HoSbScSe6Y in R3m / ML-HSE06+D3 (remark: 4f moments left out) / net spin moment 0.000 Bohr magnetons per atom